Machine-learning estimates, not calculations

surrogate r2SCAN gives diffusion of the O(Ti)-V(Ti) complex in TiC [Fm-3m, cubic] (rock-salt) a migration barrier of 5.23 eV.

estimated r2SCAN predicts that Co(i) diffusion in GeO2 [P42/mnm, tetragonal] (rutile, q=+2) has a migration barrier of 0.54 eV.

ML-estimated r2SCAN gives diffusion of the S(C)-V(C) complex in SiC [P63mc, hexagonal] (4H, q=0) a migration barrier of 3.9 eV.

ML-predicted r2SCAN predicts that Ge(i) diffusion in SnO [P4/nmm, tetragonal] (tetragonal, q=0) has a migration barrier of 0.75 eV.

ML-predicted HSE06 predicts that Hf migration by the vacancy mechanism in GaSb [F-43m] (zinc-blende, on Ga's site, paired with a vacancy of Ga, charge +1) has a migration barrier of 1.96 eV.

ML-HSE06 gives Ar(i) diffusion in AlAs [F-43m, cubic] (zinc-blende, q=0) a migration barrier of 1.1 eV.

ML-estimated r2SCAN gives Co migration by the interstitial mechanism in CdTe [F-43m] (zinc-blende, charge -1) a migration barrier of 0.63 eV.

estimated r2SCAN gives Ti(i) diffusion in ZnSe [F-43m, cubic] (zinc-blende, q=0) a migration barrier of 1.08 eV.

estimated HSE06 gives Re migration by the interstitial mechanism in Si2N2O [Cmc21] (orthorhombic, charge +2) a migration barrier of 0.89 eV.

ML-r2SCAN gives Mo(i) diffusion in Ga2O3 [C2/m, monoclinic] (β-phase, q=0) a migration barrier of 1.06 eV.

estimated r2SCAN predicts that Ta(i) diffusion in Al5Y3O12 [Ia-3d, cubic] (garnet, q=0) has a migration barrier of 1.15 eV.

ML-estimated HSE06 gives diffusion of the Cd(Si)-V(Si) complex in Si [Fd-3m, cubic] (diamond-cubic, q=-1) a migration barrier of 1.77 eV.

ML-r2SCAN gives Ca migration by the vacancy mechanism in Co [P63/mmc] (hcp, on Co's site, paired with a vacancy of Co) a migration barrier of 1.27 eV.

surrogate HSE06 gives I(i) diffusion in GaN [P63mc, hexagonal] (wurtzite, q=-1) a migration barrier of 1.33 eV.

ML-estimated r2SCAN predicts that Ta(i) diffusion in Al2O3 [C2/m, monoclinic] (θ-phase, q=+3) has a migration barrier of 1.75 eV.

ML-estimated r2SCAN predicts that O migration by the interstitial mechanism in TiSi2 [Fddd] (C54) has a migration barrier of 1.07 eV.

estimated r2SCAN predicts that Fe(i) diffusion in ZrO2 [P42/nmc, tetragonal] (tetragonal, q=+1) has a migration barrier of 1.92 eV.

surrogate HSE06 gives diffusion of the F(O)-V(O) complex in TiO2 [P42/mnm, tetragonal] (rutile, q=+3) a migration barrier of 0.99 eV.

estimated r2SCAN predicts that Si(i) diffusion in AlN [P63mc, hexagonal] (wurtzite, q=+2) has a migration barrier of 1.2 eV.

ML-estimated r2SCAN predicts that I(i) diffusion in ZnO [P63mc, hexagonal] (wurtzite, q=+3) has a migration barrier of 0.95 eV.

surrogate r2SCAN predicts that Pd migration by the vacancy mechanism in TaC [Fm-3m] (rock-salt, on Ta's site, paired with a vacancy of Ta) has a migration barrier of 4.02 eV.

surrogate HSE06 predicts that diffusion of the Br(Te)-V(Te) complex in ZnTe [F-43m, cubic] (zinc-blende, q=+2) has a migration barrier of 1.66 eV.

surrogate r2SCAN gives Ni migration by the interstitial mechanism in MgO [Fm-3m] (rock-salt, charge +1) a migration barrier of 0.25 eV.

ML-r2SCAN predicts that La(i) diffusion in ordered Si0.5Ge0.5 [F-43m, cubic] (ordered zinc-blende, q=+3) has a migration barrier of 1.46 eV.

surrogate r2SCAN gives diffusion of the Ti(B)-V(B) complex in BAs [F-43m, cubic] (zinc-blende, q=+2) a migration barrier of 3.78 eV.

surrogate r2SCAN gives diffusion of the Y(Cu)-V(Cu) complex in Cu [Fm-3m, cubic] (fcc) a migration barrier of 1.02 eV.

ML-r2SCAN predicts that Ag(i) diffusion in In2O3 [Ia-3, cubic] (bixbyite, q=+2) has a migration barrier of 1.23 eV.

ML-r2SCAN predicts that diffusion of the Zn(Zr)-V(Zr) complex in ZrN [Fm-3m, cubic] (rock-salt) has a migration barrier of 3.4 eV.

ML-predicted r2SCAN predicts that Ag(i) diffusion in ordered Hf0.5Zr0.5O2 [Pc, monoclinic] (ordered ferroelectric, q=0) has a migration barrier of 1.21 eV.

ML-predicted r2SCAN predicts that Pd(i) diffusion in HfSiO4 [I41/amd, tetragonal] (zircon-type, q=+3) has a migration barrier of 0.88 eV.

ML-r2SCAN gives Fe(i) diffusion in WSe2 [P63/mmc, hexagonal] (bulk 2H, q=0) a migration barrier of 1.04 eV.

surrogate r2SCAN gives Re(i) diffusion in InP [F-43m, cubic] (zinc-blende, q=+2) a migration barrier of 1.18 eV.